Approximate values: calculated results with some random noise added.

The approximate r²SCAN+rVV10 with HSE06 band edges functional places the valence offset (film less substrate) for Fm-3m Cs2SnCl6(100) on P4/nmm SnO(001) at about -2.83 eV.
Next is P on Si's site next to P on Si's site in HfSiO4 (I41/amd) (remark: some electrons of P_Si–P_Si(-4) may be the host's own; P_Si–P_Si(-4) may not be converged), where approximate HSE06 puts the transition level above valence band (-2/-4) at about 6.7 eV.
Result for an interfacial N_Ge or N_Si defect in the Si0.5Ge0.5/Si(111) heterostructure (1.95×10¹⁴ atoms/cm²) (remark: another sort of site lies lower; the alloy is an ordered stand-in), approximate r2SCAN level, energy relative to the main interface site (in place of Si, in the second atomic layer of Si): 0.09 eV.
The transition level above valence band (+1/-1) that approximate PBE0 assigns to substitutional Hf on the La site adjacent to substitutional F on the O site (HfLa–FO) in A-type La2O3 is 5.41 eV.
Question: For the In0.625Al0.0625Ga0.3125As0.8125Sb0.1875–In0.3125Al0.6875As0.8125Sb0.1875 heterointerface, pseudomorphic on InP(001), what is the hole barrier from the first layer into the second in approximate HSE06 with spin–orbit coupling? Answer: 0.25 eV.
Using approximate r2SCAN, we find that the migration barrier (in all three dimensions) for interstitial As (As_i) diffusion in In2 O3 (Ia-3, bixbyite, +3 charge state) is 1.58 eV.
Density functional theory with approximate HSE06 puts the segregation energy (from the interior of InP) for bismuth sitting on arsenic or phosphorus sites where the In0.5Ga0.5As layer meets the underlying InP(001) (1.43×10¹⁴ atoms/cm²) at -0.2 eV.
In the case of substitutional Y on the Hf site adjacent to substitutional C on the O site (YHf–CO) in monoclinic HfO2 (P21/c), the transition level below conduction band (+3/+2) from approximate HSE06 is 3.3 eV.
The hole barrier from the lower sheet into the upper obtained with approximate r²SCAN+rVV10 with HSE06 band edges for monolayer MoS2 stacked on monolayer ZrS2 (remark: this method failed a lab check: barrier for holes) is -0.98 eV.
For a system consisting of the AlAs/GaAs(001) heterostructure with an interfacial As atom replaced by N (1.56×10¹⁴ atoms/cm²), the approximate r2SCAN segregation energy (from the interior of AlAs) is about -0.08 eV.
In approximate HSE06 with spin–orbit coupling, the hole barrier from the first layer into the second associated with the Ge–In0.0625Ga0.9375As0.6875P0.3125 heterointerface, pseudomorphic on Ge(110) is about 0.57 eV.
For Va_Hf-mediated W_Hf diffusion in Hf1 O2 (Pca21, polar orthorhombic, -2 charge state), the top of the highest hop in which the guest moves expected from approximate HSE06 is 2.8 eV.
The predicted electron barrier from the lower sheet into the upper for monolayer ZrSeS stacked on monolayer Mo0.5W0.5Se2, using approximate r²SCAN+rVV10 with HSE06 band edges, is -0.90 eV.
If you need the segregation energy (from the interior of InAs) for an interstitial copper atom at the interface of InAs grown on (001)-oriented GaSb (1.33×10¹⁴ atoms/cm²), approximate r2SCAN gives 0.0 eV.
